Values estimated by a neural network.

We ran ML-DFT-r2SCAN on Au₂Ni₃Sr₂ in Pmma, no. 51 and found that its shear modulus is 31 GPa.